Estimates for ideal, clean interfaces

C2/m Nb$_{2}$Se(001)/P6$_{3}$/mmc V$_{2}$AlC(0001) junction by surrogate r2SCAN+rVV10 => work of separation W$_{sep}$ 2.8 J m-2
R-3c Zr$_{3}$O(10-11)/P6$_{3}$mc CdSe(11-20) junction by surrogate r2SCAN+rVV10 (remark: this method failed a lab check: work of separation) => work of separation W$_{sep}$ 2 J m-2